Estimates, from a fitted model

# ML-estimated lattice thermal conductivity [W/(m K)]; ML-estimated Young's modulus [GPa]; ML-estimated modulus of compression [gigapascals]; ML-estimated hardness [GPa]; ML-estimated formation enthalpy [eV/atom]
Mg2Li3SrSb3 = 2.7 66 36.6 3.4 -0.78
CuZnS2 = 8 68 80 1.9 -0.62
ZrAsSe = 6.4 140 104 4.5 -1.24
PbSb4Te7 = 1.0 49 38.6 0.58 -0.16
CuK2Sb (Cmcm, orthorhombic) = 0.9 24 19.3 1.1 -0.38
CeGe2Pt2 = 3.0 100 133 4.8 -0.93
Be2CaSb2 = 7.5 77 57 4.2 -0.43
BaSn2.9In0.1 = 0.70 45 34.0 1.5 -0.53
In0.87Ga0.13As = 11 75 60 4.0 -0.30
Ge6Pb6S17 = 1.0 42 28.5 1.4 -0.48
As2CoTe2 = 3.6 100 64 3.8 -0.21
Ta0.7776Nb0.0324CoSb = 2.9 190 151 7.6 -0.31
ZnLuKS3 = 2.3 56 36.4 2.2 -1.73
Te0.9S0.1 = 1.1 39 20.0 0.8 -0.01
NdPd2As0.84Ge1.16 = 2.7 120 113 4.0 -0.89
ClMnP = 6.9 90 48.4 3.7 -0.91
Bi2Zn2Yb (P-3m1, trigonal) = 2.1 49 45.7 1.7 -0.41
Yb0.94Fe4Sb12.06Pt0.01 = 1.2 130 90 4.2 -0.19
AgSe = 0.62 30 40.8 0.50 -0.10
LaCa2Na2Sb3 = 1.5 56 37.6 2.3 -0.95